formula & symmetry & system & theory & remark & (0/-) thermodynamic transition level above the valence band edge [eV] \\
\hline
BeIn$_{2}$TeSe$_{3}$ & P1 & Se-site N ($\mathrm{N_{Se}}$) & ML-r2SCAN+rVV10 with HSE06 band edges & further charges may be stable & 0.42 \\
Sr3AlP3 & Cmce & In on Sr's site & ML-DD-RSH-CAM & further charges may be stable & 1.46 \\
PbSiC$_{2}$ & P3m1 & C monovacancy ($\mathrm{V_{C}}$) & ML-hybrid DFT (HSE06) & further charges may be stable & 1.21 \\
Ba$_{2}$Sc$_{2}$Te$_{5}$ & C2/m & Te monovacancy ($\mathrm{V_{Te}}$) & ML-DD-RSH-CAM & further charges may be stable & 1.64 \\